Compound  Symmetry  Theory  Longitudinal sound speed [km/s]
Zn3TePtO8  P-1  ML-DFT-r2SCAN  5.50
BaAu2GeS4  I222  ML-r²SCAN+rVV10  2.96
Ca4MnNb3N8  P-42m  ML-DFT-r2SCAN  7.42
Sc5Co  Amm2  ML-DFT-r2SCAN  5.46
LaTi3Zn5Ni3  Pmmm, No. 47  ML-DFT-r2SCAN  5.10
Mg2NiS3O6  P1  ML-r²SCAN+U  5.73
VPt6Sb  P4/mmm, No. 123  ML-DFT-r2SCAN  4.10
Ba2BiPtO6  Fm-3m, No. 225  ML-DFT-r2SCAN  5.08
Ca5SbNi6  Immm, No. 71  ML-DFT-r2SCAN  4.60
Tb2Cu2Sn  P4/mbm, No. 127  ML-DFT-r2SCAN  3.85
MnSeO2  P1  ML-r²SCAN+U  3.91
ordered Ca6Si1.5Sn0.5C  P-1, No. 2  ML-DFT-r2SCAN  5.48